crystal & symmetry & system & theory & result \\
\hline
Rb2TaSeCl5 & No. 107 & - & ML-r2SCAN+rVV10 shifted to the HSE06 gap & static index of refraction (electronic only) 1.96 \\
Ba2FeCo3 & No. 194 & - & ML-r²SCAN & log-log slope of magnetic moment versus volume 0.42 \\
ordered Zr3Si0.25Ge0.75O8 & No. 119 & at 300 K & ML-r²SCAN & lattice thermal conductivity (k_L) 3.58 W/mK \\
PtPdSb4 & No. 14 & - & ML-r²SCAN & abs. cross section per particle volume (small sphere in water, 400–700 nm) 9.1 μm²/μm³ \\